Q: What does ML-r²SCAN give for PrCuIn (#189)?
A: The phonon-limited resistivity at 300 K is 58 μΩ cm.

Task: estimate the ML-r²SCAN result for Zr2Ag3Pd4Rh3 (#186).
Answer: phonon-limited resistivity at 300 K 27.5 μΩ cm

Task: estimate the ML-r²SCAN result for La6Ca23C (#225).
Answer: phonon-limited resistivity at 300 K 141 μΩ cm

Q: What does ML-PBEsol give for VFeAs2 (#71)?
A: The phonon-limited resistivity at 300 K is 75 μΩ cm.